# Output of a DFT surrogate for materials that may not exist

When rhombohedral BiSnNi (#166) is calculated with ML-r²SCAN+rVV10, the D(EF) is 0.370 per eV per atom.

We ran ML-DFT (r2SCAN) on hexagonal Sn2Ti4YLa (#187) and found that its solar-weighted absorptance of an optically thick sample is 45.4 %.

When orthorhombic Al2DySi (#62) is calculated with ML-DFT (r2SCAN), the Young's modulus is 148 GPa.

We ran ML-DFT (r2SCAN) on NaGdBe2H8 (R3c) and found that its n-type DOS effective mass is 18.8 m0.

When monoclinic C5H6N3BaO7(100) surface (#11) is calculated with ML-r²SCAN+rVV10, the estimated band gap at the surface is 2.80 eV.

When PbZrTiSnO6 (R3m) is calculated with ML-r²SCAN shifted to the HSE06 gap, the νd is 15.2.

When monoclinic In2CaF8 (#12) is calculated with ML-DFT (r2SCAN), the ε0 − ε∞ is 5.1.

We ran ML-r²SCAN+rVV10 shifted to the HSE06 gap on triclinic C14H24F4O4Be (#2) and found that its long-wavelength birefringence is 0.111.

We ran ML-r²SCAN+rVV10 shifted to the HSE06 gap on orthorhombic HfOF2 (#29) and found that its optical birefringence at 589 nm is 0.069.

We ran ML-DFT (r2SCAN) on MgPtZnGe2 (I-4m2) and found that its interband imaginary permittivity ε″ at 1.25 eV is 19.4.

We ran ML-DFT (r2SCAN) on orthorhombic Ba2GeSi3 (#44) and found that its maximum Drude plasma frequency is 4.82 eV.

When orthorhombic Ni4Sc3Ge4 (#25) is calculated with ML-DFT (r2SCAN), the bulk resistivity times mean free path along the axis where the product is largest is 51 ×10⁻¹⁶ Ω m².

We ran ML-r²SCAN+rVV10 shifted to the HSE06 gap on monoclinic C16H12O2Se2 (#14) and found that its 589 nm absorption coefficient due to k-conserving transitions is 0.0 per μm.

When monoclinic CuSbSe3 (#12) is calculated with ML-r²SCAN+rVV10, the E_coh with spin-orbit coupling is 3.06 eV per atom.

When tetragonal Pd12Y3Si (#123) is calculated with ML-DFT (r2SCAN), the interband imaginary permittivity ε″ at 0.5 eV is 36.3.

We ran ML-DFT (r2SCAN) on Na2LaAtO6 (I-4) (at 300 K) and found that its four-phonon percentage of the total scattering rate of heat-carrying phonons is 13.9.

When tetragonal V2Cu2MgO8 (#122) is calculated with ML-r²SCAN and HSE06, the hydrostatic charge coefficient dh (absolute value) is 0.09 pC/N.

We ran ML-r²SCAN+rVV10 on PmCuC2 (Cc) (remark: 4f moments left out) and found that its magnitude of the spin polarization at the Fermi level is 3.2 %.

When a neutral O-site vacancy in rhombohedral CaMg2B6O12 (#148) (under oxygen-rich conditions) is calculated with ML-DFT (r2SCAN), the Δμ_tot is -0.01 Bohr magnetons.

When ScIn3N4 (Cm) is calculated with ML-DFT (r2SCAN), the highest zone-centre LO frequency is 665 cm^-1.

We ran ML-DFT (r2SCAN) on rhombohedral NpFrF6 (#148) and found that its energy difference from the first conduction band to the next with the same spin is 0.00 eV.

When rhombohedral Cu2CdNb2TaSe15 (#160) is calculated with ML-DFT (r2SCAN), the net magnetization is 0.002 μB/atom.

When hexagonal Ru3La5 (#193) is calculated with ML-DFT (r2SCAN), the N(EF) including spin-orbit coupling is 0.66 per eV per atom.

We ran ML-DFT (r2SCAN) on tetragonal Al4CoZn2 (#139) and found that its bulk modulus is 101 GPa.

When Nd2TcN3 (Immm) is calculated with ML-DFT (r2SCAN), the lowest plasmon frequency is 12.7 eV.

We ran ML-DFT (r2SCAN) on CoRh10 (C2/m) (remark: probably metallic, and in good metals electrons carry most of the heat) and found that its lower limit of lattice thermal conductivity is 1.30 W/m-K.

When Sc5Al4 (P63/mcm) is calculated with ML-DFT (r2SCAN), the single-crystal elastic constant C44 is 46.3 GPa.

When cubic Co16Ti6Si7 (#225) is calculated with ML-DFT (r2SCAN), the width of the largest phonon bandgap is 37 cm^-1.

When spinel Lu2FeS4(110) surface is calculated with ML-DFT (r2SCAN), the estimated band gap at the surface is 0.10 eV.

We ran ML-r²SCAN+U on Cu4VI6F (Cm) and found that its density is 4.95 g/cm3.

We ran ML-DFT (r2SCAN) on triclinic Al4Sc2SrAs2S12 (#2) and found that its electron effective mass along [001] is 2.49 m0.

We ran ML-r²SCAN+rVV10 on Ba2SrMgTe4 (P2/m) (at 300 K) and found that its median group velocity of heat-carrying phonons is 1.64 km s⁻¹.